Estimated by a model fitted to DFT

{"compound": "monoclinic HfO2", "space_group": "P2_1/c", "system": "In-P pair (InHf–PO)", "method": "ML-estimated DFT-HSE06", "binding energy of the complex for neutral pair from neutral constituents (> 0 is attractive) [eV]": 2.77}
{"compound": "HfSiO4", "space_group": "I41/amd", "system": "P on Si's site next to Zr on Si's site", "method": "surrogate DFT-HSE06", "binding energy of the complex for P_Si^{+} + Zr_Si^{0} → (P_Si-Zr_Si)^{+} (> 0 is attractive) [eV]": 0.11}
{"compound": "AlN", "system": "Mg-Cr pair (Mg_Al–Cr_i)", "method": "ML-estimated DFT-HSE06", "binding energy of the complex for Mg_Al^{-} + Cr_i^{0} → (Mg_Al-Cr_i)^{-} (> 0 is attractive) [eV]": 0.33}
{"compound": "InGaZnO4", "space_group": "P2/m", "system": "Zr on Ga's site next to interstitial N, an ordered alloy", "method": "ML-predicted DFT-HSE06", "remark": "shallow levels aren't counted", "E_CBM - E(2+/+) [eV]": 1.79}
{"compound": "beta-N4Si3", "system": "B-C pair (BSi–CN)", "method": "surrogate DFT-HSE06", "binding energy of the complex for B_Si^{-} + C_N^{-} → (B_Si-C_N)^{2-} (> 0 is attractive) [eV]": -0.94}
{"compound": "CdTe", "system": "Si-Na pair (Si_Te–Na_i)", "method": "estimated DFT-HSE06", "binding energy of the complex for Fermi level at the valence band maximum (> 0 is attractive) [eV]": 0.26}
{"compound": "zinc-blende SiGe", "space_group": "F-43m", "system": "S on Si's site next to Se on Ge's site, an ordered alloy", "method": "ML-estimated DFT-HSE06", "binding energy of the complex for Fermi level in the middle of the gap (> 0 is attractive) [eV]": 1.33}
{"compound": "monoclinic O2Zr", "space_group": "P2_1/c", "system": "As_i migration, monoclinic, triply positive", "method": "ML-predicted DFT-r2SCAN", "migration barrier [eV]": 3.04}
{"compound": "2H-WS2", "space_group": "P63/mmc", "system": "vacancy of S next to interstitial Na", "method": "surrogate DFT-HSE06", "binding energy of the complex for V_S^{0} + Na_i^{+} → (V_S-Na_i)^{+} (> 0 is attractive) [eV]": 0.3}
{"compound": "hexagonal La2O3", "system": "B-N pair (BLa–NO)", "method": "ML-DFT-HSE06", "remark": "shallow levels aren't counted", "E(4+/3+) - E_VBM [eV]": 1.85}
{"compound": "SiC", "space_group": "F-43m", "system": "In migration by the vacancy mechanism, 3C, on Si's site, paired with a vacancy of Si, charge +3", "method": "surrogate DFT-HSE06", "migration barrier [eV]": 6.53}
{"compound": "cubic O3Sc2", "space_group": "Ia-3", "system": "Cl_i migration, bixbyite, triply positive", "method": "surrogate DFT-r2SCAN", "migration barrier [eV]": 2.1}
{"compound": "cubic O3Y2", "space_group": "Ia-3", "system": "Cl_i migration, bixbyite, singly positive", "method": "ML-DFT-HSE06", "migration barrier [eV]": 1.82}
{"compound": "InP", "system": "Ge-C pair (Ge_In–C_i)", "method": "surrogate DFT-HSE06", "remark": "shallow levels aren't counted", "E(+/0) - E_VBM [eV]": 0.87}
{"compound": "alpha-quartz O2Si", "space_group": "P3_221", "system": "Ge-Se pair (GeSi–SeO)", "method": "ML-estimated DFT-HSE06", "remark": "shallow levels aren't counted", "E(+/0) - E_VBM [eV]": 1.54}
{"compound": "2H-MoS2", "space_group": "P63/mmc", "system": "As on Mo's site next to a vacancy of S", "method": "ML-estimated DFT-HSE06", "binding energy of the complex for neutral pair from neutral constituents (> 0 is attractive) [eV]": 0.9}